Neural-network predictions for real and hypothetical materials (not simulated directly).

crystal  space group  case  method  ionization potential [eV]
CuLuO2  P63/mmc  (10-10) facet, from the bulk band edges  ML-r2SCAN  5.10
InBiSr2Se4  P2/m  (0 0 1) facet, from the bulk band edges  ML-HSE06  4.31
AlNbO4 (aluminum niobate)  P2/c  (0 1 0) facet, from the bulk band edges  ML-r2SCAN  7.45
Cs2CrAgCl3F3  R-3m  (11-20) surface, from the bulk band edges  ML-r²SCAN+U  6.19